Estimated by a model fitted to DFT

crystal & symmetry & case & theory & remark & result \\
\hline
YOF & R-3m & W migration by the vacancy mechanism, rhombohedral, on Y's site, paired with a vacancy of Y, charge -2 & ML-estimated DFT (r2SCAN) & - & migration barrier 3.39 eV \\
zincblende InP & - & arsenic-for-phosphorus substitution next to the indium vacancy (AsP–VIn) & surrogate hybrid DFT (HSE06) & - & binding energy (positive if they attract) (between neutral defects) 0.6 eV \\
beta-Si3N4 & P63/m & Sn on Si's site next to interstitial K & surrogate hybrid DFT (HSE06) & shallow levels aren't counted & transition level above valence band (-1/-3) 5.66 eV \\
rutile GeO$_{2}$ & #136 & boron-for-germanium substitution next to a silicon-for-oxygen substitution (BGe–SiO) & estimated hybrid DFT (HSE06) & - & binding energy (positive if they attract) (B_Ge(-1) + Si_O(-1) → B_Ge–Si_O(-2)) 0.4 eV \\
zircon-type ZrSiO$_{4}$ & - & arsenic interstitial migration, 1- charge state & ML-DFT (r2SCAN) & - & migration barrier 0.63 eV \\
monoclinic ZrO2 & P21/c & F on O's site next to interstitial Ni & ML-predicted hybrid DFT (HSE06) & shallow levels aren't counted & transition level above valence band (+2/+1) 2.9 eV \\
zincblende SiGe & #216 & sulfur-for-silicon substitution next to a scandium-for-silicon substitution (SSi–ScSi), long-range-ordered alloy & ML-hybrid DFT (HSE06) & - & binding energy (positive if they attract) (S_Si(+2) + Sc_Si(-1) → S_Si–Sc_Si(+1)) 0.71 eV \\
diamond-cubic Ge & - & substitutional indium next to substitutional zinc (InGe–ZnGe) & ML-predicted hybrid DFT (HSE06) & - & binding energy (positive if they attract) (In_Ge(-1) + Zn_Ge(-2) + h⁺ → In_Ge–Zn_Ge(-2)) -0.27 eV \\
hexagonal GaN & - & arsenic-for-gallium substitution next to a phosphorus-for-nitrogen substitution (AsGa–PN) & estimated hybrid DFT (HSE06) & shallow levels aren't counted & transition level above valence band (+2/0) 2.35 eV \\
2H-WSe$_{2}$ & - & strontium-for-tungsten substitution next to a strontium-for-tungsten substitution (SrW–SrW) & ML-hybrid DFT (HSE06) & - & binding energy (positive if they attract) (Sr_W(-1) + Sr_W(-1) → Sr_W–Sr_W(-2)) 1.39 eV \\
2H-AlN & - & arsenic-for-nitrogen substitution next to a scandium-for-aluminum substitution (AsN–ScAl) & surrogate hybrid DFT (HSE06) & - & binding energy (positive if they attract) (As_N(0) + Sc_Al(0) → As_N–Sc_Al(0)) -0.05 eV \\
Y2O3 & Ia-3 & W migration by the vacancy mechanism, bixbyite, on Y's site, paired with a vacancy of Y, charge -2 & surrogate DFT (r2SCAN) & - & migration barrier 3.27 eV \\
3C-SiC & F-43m & B on Si's site next to interstitial Na & ML-predicted hybrid DFT (HSE06) & - & binding energy (positive if they attract) (Fermi level at the conduction band's bottom) 0.96 eV \\
cubic CaF$_{2}$ & - & nitrogen-for-fluorine substitution next to a zirconium-for-calcium substitution (NF–ZrCa) & ML-estimated hybrid DFT (HSE06) & - & binding energy (positive if they attract) (between neutral defects) 9.13 eV \\
cubic In$_{2}$O$_{3}$ & - & molybdenum-for-indium substitution next to a rhenium-for-indium substitution (MoIn–ReIn) & ML-hybrid DFT (HSE06) & shallow levels aren't counted & transition level above valence band (+4/+3) 1.39 eV \\
monoclinic HfO$_{2}$ & - & beryllium-for-hafnium substitution next to a lanthanum-for-hafnium substitution (BeHf–LaHf) & ML-hybrid DFT (HSE06) & shallow levels aren't counted & transition level above valence band (+2/+1) 0.16 eV \\
rutile SnO$_{2}$ & #136 & aluminum-for-tin substitution next to a carbon-for-oxygen substitution (AlSn–CO) & surrogate hybrid DFT (HSE06) & - & binding energy (positive if they attract) (Al_Sn(-1) + C_O(+6) → Al_Sn–C_O(+5)) 3.79 eV \\
alpha-quartz SiO$_{2}$ & - & fluorine-for-oxygen substitution next to potassium in an interstitial position (F$_\text{O}$–K$_\text{i}$) & surrogate hybrid DFT (HSE06) & - & binding energy (positive if they attract) (between neutral defects) 4.34 eV \\
sinoite (Si$_{2}$N$_{2}$O) & - & gallium-for-silicon substitution next to copper in an interstitial position (Ga$_\text{Si}$–Cu$_\text{i}$) & ML-estimated hybrid DFT (HSE06) & - & binding energy (positive if they attract) (Ga_Si(-1) + Cu_i(+1) → Ga_Si–Cu_i(0)) 1.14 eV \\
HfZrO$_{4}$ & #7 & carbon-for-oxygen substitution next to a strontium-for-hafnium substitution (CO–SrHf), long-range-ordered alloy & ML-predicted hybrid DFT (HSE06) & shallow levels aren't counted & transition level above valence band (+4/+2) 2.86 eV \\
wurtzite ZnO & P63mc & interstitial Be next to interstitial Li & surrogate hybrid DFT (HSE06) & - & binding energy (positive if they attract) (Be_i(+2) + Li_i(+1) → Be_i–Li_i(+3)) -0.85 eV \\
cubic diamond (C) & - & substitutional antimony next to substitutional zinc (SbC–ZnC) & surrogate hybrid DFT (HSE06) & shallow levels aren't counted & transition level below conduction band (+1/0) 2.63 eV \\
BN & F-43m & Be on B's site next to Fe on B's site & estimated hybrid DFT (HSE06) & - & binding energy (positive if they attract) (between neutral defects) 1.66 eV \\
α-Al$_{2}$O$_{3}$ & - & iron-for-aluminum substitution next to a zirconium-for-aluminum substitution (FeAl–ZrAl) & ML-estimated hybrid DFT (HSE06) & - & binding energy (positive if they attract) (Fe_Al(+1) + Zr_Al(+1) → Fe_Al–Zr_Al(+2)) -0.17 eV \\
monoclinic Ga$_{2}$O$_{3}$ & - & magnesium-for-gallium substitution next to a scandium-for-gallium substitution (MgGa–ScGa) & estimated hybrid DFT (HSE06) & shallow levels aren't counted & transition level above valence band (0/-1) 0.81 eV \\
alpha-SnO & #129 & hafnium-for-tin substitution next to a phosphorus-for-oxygen substitution (HfSn–PO) & estimated hybrid DFT (HSE06) & - & binding energy (positive if they attract) (between neutral defects) 0.31 eV \\
zincblende ZnTe & - & palladium interstitial migration, 2+ charge state & estimated DFT (r2SCAN) & - & migration barrier 0.69 eV \\
zincblende BAs & - & molybdenum interstitial migration, neutral charge state & ML-predicted DFT (r2SCAN) & - & migration barrier 1.85 eV \\
rocksalt TiN & - & nitrogen-vacancy-assisted migration of nitrogen-site beryllium & ML-DFT (r2SCAN) & - & migration barrier 3.67 eV \\
InGaZnO$_{4}$ & #10 & tungsten-for-indium substitution next to lithium in an interstitial position (W$_\text{In}$–Li$_\text{i}$), long-range-ordered alloy & ML-estimated hybrid DFT (HSE06) & shallow levels aren't counted & transition level above valence band (+4/+3) 1.75 eV \\
cubic Sc$_{2}$O$_{3}$ & - & yttrium-for-scandium substitution next to potassium in an interstitial position (Y$_\text{Sc}$–K$_\text{i}$) & surrogate hybrid DFT (HSE06) & - & binding energy (positive if they attract) (Fermi level at mid-gap) 0.07 eV \\
rhombohedral LaAlO$_{3}$ & - & niobium-for-lanthanum substitution next to the aluminum vacancy (NbLa–VAl) & ML-predicted hybrid DFT (HSE06) & - & binding energy (positive if they attract) (Nb_La(+1) + v_Al(-3) → Nb_La–v_Al(-2)) 0.92 eV \\